Formula; Symmetry; Theory; Remark; Result
amorphous 81Nb2O5-19Al2O3 (mol%); -; ML-r²SCAN with HSE06's shift; "a learned potential made the glass; this method failed a lab check"; refractive index at 633 nm 2.057
PdSi4Zn; No. 12; ML-r2SCAN meta-GGA; -; absorption of a small sphere in water (700 to 1350 nm) 3.57 μm²/μm³
In0.1875Al0.125Ga0.6875As/AlAs0.25Sb0.75 on GaAs(110); -; ML-HSE06+SOC; -; estimated first layer's gap 1.26 eV
CaAs2O6; P-31m; ML-r2SCAN meta-GGA; -; mean phonon frequency 437 cm-1
Cs3Fe3V4O16 (cesium iron vanadium oxide); No. 215; ML-r²SCAN+U; -; largest atomic moment 4.0 μB
Cu3Ca2PuO6 (copper calcium plutonium oxide); No. 12; ML-r²SCAN shifted to the HSE06 gap; -; onset of direct absorption at 1 per μm 2.43 eV
HfFe8Pt7Br48 (hafnium iron platinum bromide); No. 15; ML-r²SCAN+U+rVV10; -; net magnetic moment 0.001 μB per atom
Hg2Ga3P (mercury gallium phosphide); No. 41; ML-r2SCAN meta-GGA; -; sunlight absorbed by an opaque piece 38.2 %
CaPbMn2O6 (calcium lead manganese oxide); No. 26; ML-r²SCAN+U; -; longitudinal sound speed 6.20 km/s
Ti2Pt2SiSb; No. 122; ML-r2SCAN meta-GGA; -; vibrational free energy (1000 K) -365 meV/atom
Mg4Ag5Fe4; I4/m; ML-r2SCAN meta-GGA; -; daylight through a 10 nm film 25.7 %
Cr3SbTe2; No. 164; ML-r²SCAN+rVV10; -; mean sound speed 2.52 km/s